Crystal	Symmetry	Case	Method	Remark	Result
Cmcm CaAg(010) on Pca21 HfO2(100)	-	-	ML-r²SCAN+rVV10	this method failed a lab check	work of separation W_sep 1.27 J/m2
Y₂HfZn₆In₂CuIr	I4̄m2, #119	-	ML-r²SCAN	-	estimated electronic band gap 0.00 eV
KAuCs3	Cmcm	(110) surface	ML-r²SCAN	-	ΔE_OOH* (r2SCAN) 2.19 eV
amorphous Si₀.₄₃Al₀.₃₇Y₀.₂O₁.₇₁	-	-	ML-r²SCAN	a learned potential made the glass	formation energy per atom (ΔEf) -3.17 eV atom⁻¹
NiTaSe4	C2/m	-	ML-r²SCAN+rVV10	-	Drude plasma energy ħΩ_p 2.47 eV
amorphous Sn₀.₁₂Ge₀.₂₂Se₀.₆₆	-	-	ML-r²SCAN+rVV10	a learned potential made the glass	Young's modulus (Y) 17.5 GPa
Li₃V₅O₈	R3̄m, #166	(101̄4) surface plane	ML-r²SCAN	-	surface energy σ 1.33 J/m2
LaGa₂Ge₂	P3̄m1, #164	(0001) surface plane	ML-GGA-PBEsol	-	vacuum work function 4.53 eV